Estimates for ideal, clean interfaces

R-3m CuInO2(01-12) on Fm-3m CaTe(100); ML-r²SCAN+rVV10; work of separation: 0.78 J/m²
MgPd (111)/Cu₃Al (100) junction; ML-r²SCAN+rVV10; work of separation: 2.81 J/m²
Ti-terminated TiB₂ (0001) covered by Hf (0001); ML-r²SCAN+rVV10 (remark: this method has passed no lab check, and failed one on pairs that react); work of separation: 4.44 J/m²
Pm-3m PrMg(100) on Fm-3m Al(100); ML-r²SCAN+rVV10; work of separation: 2.33 J/m²
Cmcm BaPd(010) on P-3m1 Ta2C(10-10); ML-r²SCAN+rVV10; work of separation: 1.98 J/m²
Fm-3m GeTe(111) on R-3m Bi2Te3(0001); ML-r²SCAN+rVV10; work of separation: 0.42 J/m²
ScRh₃ (110)/Hf₅Te₄ (100) junction; ML-r²SCAN+rVV10; work of separation: 2.14 J/m²
Ti₉Se₂ (010)/BeSiN₂ (010) junction; ML-r²SCAN+rVV10 (remark: this method failed a lab check: work of separation); work of separation: 2.43 J/m²
InTaO₄ (1̄11) covered by Zn (0001); ML-r²SCAN+rVV10 (remark: this method failed a lab check: a work of adhesion's change between two substrates); work of separation: 0.74 J/m²
TiB (101) covered by Cu (111); ML-r²SCAN+rVV10 (remark: this method has passed no lab check, and failed one on pairs that react); work of separation: 3.07 J/m²
Fm-3m HgPo(100) on P-3m1 Mg3Sb2(10-11); ML-r²SCAN+rVV10 (remark: this method failed a lab check: work of separation); work of separation: 0.82 J/m²
Y-terminated YB₂ (112̄1) covered by Zr (0001); ML-r²SCAN+rVV10 (remark: this method has passed no lab check, and failed one on pairs that react); work of separation: 2.49 J/m²